RbPrS2 (R-3m) by ML-r2SCAN+rVV10 -> average sound speed v_avg 2.81 km s⁻¹
Bi2In2O7 (Fd-3m) by ML-DFT-r2SCAN -> average sound speed v_avg 2.91 km s⁻¹
Y6Sr3Pd (R-3m) by ML-DFT-r2SCAN -> average sound speed v_avg 2.12 km s⁻¹
potassium hydrogen sulfate (KHSO4) (P21/c) by ML-DFT-r2SCAN -> average sound speed v_avg 2.36 km s⁻¹
Li4CaZr3Cu8P8 (C2/m) by ML-DFT-r2SCAN -> average sound speed v_avg 3.84 km s⁻¹
Mg2CoTaO6 (R3) by ML-r2SCAN+U -> average sound speed v_avg 4.54 km s⁻¹
Ba3AuAl4 (Pmmn) by ML-DFT-r2SCAN -> average sound speed v_avg 1.76 km s⁻¹
Hf2Ni11P7Pt3 (P2/m) by ML-DFT-r2SCAN -> average sound speed v_avg 2.89 km s⁻¹